{"formula": "Ta", "sg": "Pm-3n", "case": "dilute Ni solute", "xc": "ML-r2SCAN meta-GGA", "solution enthalpy referenced to the pure solute element [eV]": -0.2}
{"formula": "VGe2–AlGaN2(10-10) interface", "xc": "ML-r2SCAN with HSE06 band edges", "remark": "this method failed a lab check", "Schottky barrier height for electrons [eV]": 1.6}